Estimates from a network trained on simulations for known or invented materials:

GdTi [Cmcm], (111) surface by ML-r2SCAN meta-GGA -> surface formation energy 1.11 J/m²
fcc Rh(111) on top of hexagonal TaB2(0001) by ML-r2SCAN+rVV10 (remark: this method failed a lab check) -> work of separation 6.28 J/m²
Nb2Se3 on InAs(110) by ML-r2SCAN meta-GGA -> interfacial energy σ 0.73 J/m²
triclinic BaSrTe2O8 [P-1], O-site vacancy (V_O) by ML-HSE06 hybrid DFT (remark: further charges may be stable) -> charge-state transition level (+1/0) referenced to the VBM 1.49 eV
orthorhombic RbYCdTe3 [Cmcm] by ML-HSE06 hybrid DFT -> predicted E_gap 2.19 eV
Cmcm YGe(111) on Fm-3m MgO(100) by ML-r2SCAN+rVV10 (remark: this method failed a lab check) -> work of separation 0.65 J/m²
monoclinic Cs2PtI6(31-2) slab [C2/m], from the bulk band edges by ML-r2SCAN+rVV10 -> ionization energy 5.93 eV
Ra2ZnWO6 [P21/c], Zn migration by the vacancy mechanism, charge: 2, path: the easiest by ML-HSE06 on a learned potential's paths -> activation energy for migration 2.47 eV